| crystal | method | remark | result |
|---|---|---|---|
| MgS/Zn0.6875Mg0.3125Se on ZnSe(001) | ML-HSE06 + SOC | this method failed a lab check | conduction band lineup (Zn0.6875Mg0.3125Se measured from MgS) -0.5 eV |
| CdS0.5Se0.5/In0.4375Al0.5625As interface on a (001) InAs substrate | ML-HSE06 + SOC | this method failed a lab check | conduction band lineup (In0.4375Al0.5625As measured from CdS0.5Se0.5) 0.4 eV |
| Al0.75Ga0.25As/GaAs interface on a (001) In0.125Ga0.875As substrate | ML-HSE06 + SOC | this method failed a lab check | conduction band lineup (GaAs measured from Al0.75Ga0.25As) -0.3 eV |
| Hg0.1875Mg0.8125Se/InP0.3125Sb0.6875 on InAs0.4375P0.5625(001) | ML-HSE06 + SOC | this method failed a lab check | conduction band lineup (InP0.3125Sb0.6875 measured from Hg0.1875Mg0.8125Se) -0.2 eV |
| GaAs/In0.375Al0.3125Ga0.3125P interface on a (001) In0.375Al0.625As substrate | ML-HSE06 + SOC | this method failed a lab check | conduction band lineup (In0.375Al0.3125Ga0.3125P measured from GaAs) 0.3 eV |
| Al0.375Ga0.625As/AlP interface on a (110) AlAs substrate | ML-HSE06 + SOC | this method failed a lab check | conduction band lineup (AlP measured from Al0.375Ga0.625As) -0.5 eV |
| Al0.8125Ga0.1875N/Cd0.25Zn0.75O on GaN(0001) | ML-HSE06 + SOC | this method failed a lab check | conduction band lineup (Cd0.25Zn0.75O measured from Al0.8125Ga0.1875N) -1.6 eV |
| Al0.8125Ga0.1875P/Ge0.96875Sn0.03125 on Al0.375Ga0.625As(110) | ML-HSE06 + SOC | this method failed a lab check | conduction band lineup (Ge0.96875Sn0.03125 measured from Al0.8125Ga0.1875P) 0.1 eV |